Rough figures, taken from calculations and perturbed at random

{"compound": "wurtzite GaN", "space_group": "P63mc", "system": "Be on Ga's site next to P on N's site", "method": "approximate HSE", "remark": "Be_Ga–P_N(+5) can rearrange into a lower defect; Be_Ga–P_N(+5) has rearranged away from the named sites; Be_Ga–P_N(+5) may not be converged; Be_Ga–P_N can rearrange into a lower defect", "complex binding energy (> 0 is attractive) for (Be_Ga-P_N)^{5+} formed from Be_Ga^{0} + P_N^{+} + 4 h⁺ [eV]": 3.2}
{"compound": "4H-carborundum", "space_group": "P63mc, no. 186", "system": "As_Si-Ge_Si associate", "method": "approximate HSE", "complex binding energy (> 0 is attractive) for (As_Si-Ge_Si)^{+} formed from As_Si^{+} + Ge_Si^{0} [eV]": -0.03}
{"compound": "monoclinic hafnium dioxide", "space_group": "P21/c, no. 14", "system": "Sc_Hf-Zr_Hf associate", "method": "approximate HSE", "complex binding energy (> 0 is attractive) for neutral pair from neutral constituents [eV]": 0.61}
{"compound": "w-aluminium nitride", "system": "B_Al-C_N associate", "method": "approximate HSE", "complex binding energy (> 0 is attractive) for neutral pair from neutral constituents [eV]": 0.65}
{"compound": "diamond cubic Si", "space_group": "Fd-3m", "system": "Pt on Si's site next to interstitial O", "method": "approximate HSE", "complex binding energy (> 0 is attractive) for (Pt_Si-O_i)^{0} formed from Pt_Si^{0} + O_i^{0} [eV]": 0.71}
{"compound": "alpha-aluminium oxide", "system": "Cl_O-Mg_Al associate", "method": "approximate HSE", "complex binding energy (> 0 is attractive) for (Cl_O-Mg_Al)^{2+} formed from Cl_O^{+} + Mg_Al^{+} [eV]": 1.52}
{"compound": "m-zirconium oxide", "system": "Nb_Zr-O_i associate", "method": "approximate HSE", "charge-state transition level (-/2-) referenced to the VBM [eV]": 4.16}